Neural-network predictions for possibly hypothetical materials (not calculations).

- stack with a mixed oxide of actinium (75%) and tellurium (25%) between amorphous SiO$_2$ and amorphous HfO$_2$: ML-r²SCAN (remark: a learned potential made the glass; this method failed a lab check; the HfO2 is largely crystalline) threshold voltage shift -0.653 V
- amorphous SiO2/HfO2 with an oxide layer of 75% Yb and 25% Ga: ML-r²SCAN (remark: a learned potential made the glass; this method failed a lab check; the HfO2 is largely crystalline) threshold voltage shift -0.182 V
- stack with a mixed oxide of beryllium (75%) and thallium (25%) between amorphous SiO$_2$ and amorphous HfO$_2$: ML-r²SCAN (remark: a learned potential made the glass; this method failed a lab check; the HfO2 is largely crystalline) threshold voltage shift -0.296 V
- stack with a mixed oxide of beryllium (75%) and lanthanum (25%) between amorphous SiO$_2$ and amorphous HfO$_2$: ML-r²SCAN (remark: a learned potential made the glass; this method failed a lab check; the HfO2 is largely crystalline) threshold voltage shift -0.168 V
- stack with a mixed oxide of zirconium (75%) and tin (25%) between amorphous SiO$_2$ and amorphous HfO$_2$: ML-r²SCAN (remark: a learned potential made the glass; this method failed a lab check; the HfO2 is largely crystalline) threshold voltage shift -0.140 V
- stack with a mixed oxide of promethium (75%) and praseodymium (25%) between amorphous SiO$_2$ and amorphous HfO$_2$: ML-r²SCAN (remark: a learned potential made the glass; this method failed a lab check; the HfO2 is largely crystalline) threshold voltage shift -0.570 V
- SiO$_2$/HfO$_2$ (amorphous, oxide dipole layer with Mg/Sr = 50/50, Mg + Sr dose: 10.9×10¹⁴ atoms/cm²): ML-r²SCAN (remark: a learned potential made the glass; this method failed a lab check; the HfO2 is largely crystalline) threshold voltage shift -0.820 V
- a-SiO$_2$/a-HfO$_2$ interface with AgO_x interlayer: ML-r²SCAN (remark: a learned potential made the glass; this method failed a lab check; the HfO2 is largely crystalline) threshold voltage shift -0.945 V
- stack with a mixed oxide of niobium (75%) and actinium (25%) between amorphous SiO$_2$ and amorphous HfO$_2$: ML-r²SCAN (remark: a learned potential made the glass; this method failed a lab check; the HfO2 is largely crystalline) threshold voltage shift -0.288 V
- amorphous SiO2/HfO2 with an oxide layer of 50% Ge and 50% Ce: ML-r²SCAN (remark: a learned potential made the glass; this method failed a lab check; the HfO2 is largely crystalline) threshold voltage shift -0.404 V
- stack with a mixed oxide of zirconium (75%) and vanadium (25%) between amorphous SiO$_2$ and amorphous HfO$_2$: ML-r²SCAN (remark: a learned potential made the glass; this method failed a lab check; the HfO2 is largely crystalline) threshold voltage shift -0.144 V
- amorphous SiO2/HfO2 with an oxide layer of 75% Be and 25% Gd: ML-r²SCAN (remark: a learned potential made the glass; this method failed a lab check; the HfO2 is largely crystalline) threshold voltage shift -0.089 V
- stack with a mixed oxide of bismuth (75%) and tin (25%) between amorphous SiO$_2$ and amorphous HfO$_2$: ML-r²SCAN (remark: a learned potential made the glass; this method failed a lab check; the HfO2 is largely crystalline) threshold voltage shift -0.538 V
- stack with a mixed oxide of molybdenum (75%) and cerium (25%) between amorphous SiO$_2$ and amorphous HfO$_2$: ML-r²SCAN (remark: a learned potential made the glass; this method failed a lab check; the HfO2 is largely crystalline) threshold voltage shift -0.395 V
- amorphous SiO2/HfO2 with an oxide layer of 50% La and 50% Tc: ML-r²SCAN (remark: a learned potential made the glass; this method failed a lab check; the HfO2 is largely crystalline) threshold voltage shift -0.470 V
- amorphous SiO2/HfO2 with an oxide layer of 75% Pr and 25% Pm: ML-r²SCAN (remark: a learned potential made the glass; this method failed a lab check; the HfO2 is largely crystalline) threshold voltage shift -0.602 V
- amorphous SiO2/HfO2 with an oxide layer of Gd, at 3.6×10¹⁴ cations/cm²: ML-r²SCAN (remark: a learned potential made the glass; this method failed a lab check; the HfO2 is largely crystalline) threshold voltage shift -0.446 V
- a-SiO$_2$/a-HfO$_2$ interface with BiO_x interlayer: ML-r²SCAN (remark: a learned potential made the glass; this method failed a lab check; the HfO2 is largely crystalline) threshold voltage shift -0.719 V
- stack with a mixed oxide of gallium (75%) and thorium (25%) between amorphous SiO$_2$ and amorphous HfO$_2$: ML-r²SCAN (remark: a learned potential made the glass; this method failed a lab check; the HfO2 is largely crystalline) threshold voltage shift 0.017 V
- stack with a mixed oxide of lanthanum (75%) and sodium (25%) between amorphous SiO$_2$ and amorphous HfO$_2$: ML-r²SCAN (remark: a learned potential made the glass; this method failed a lab check; the HfO2 is largely crystalline) threshold voltage shift -0.968 V
- stack with a mixed oxide of vanadium (75%) and thallium (25%) between amorphous SiO$_2$ and amorphous HfO$_2$: ML-r²SCAN (remark: a learned potential made the glass; this method failed a lab check; the HfO2 is largely crystalline) threshold voltage shift -0.515 V
- stack with a mixed oxide of cerium (50%) and thulium (50%) between amorphous SiO$_2$ and amorphous HfO$_2$: ML-r²SCAN (remark: a learned potential made the glass; this method failed a lab check; the HfO2 is largely crystalline) threshold voltage shift -0.381 V
- stack with a mixed oxide of boron (75%) and molybdenum (25%) between amorphous SiO$_2$ and amorphous HfO$_2$: ML-r²SCAN (remark: a learned potential made the glass; this method failed a lab check; the HfO2 is largely crystalline) threshold voltage shift -0.197 V
- amorphous SiO2/HfO2 with an oxide layer of Sn, at 10.9×10¹⁴ cations/cm²: ML-r²SCAN (remark: a learned potential made the glass; this method failed a lab check; the HfO2 is largely crystalline) threshold voltage shift -0.016 V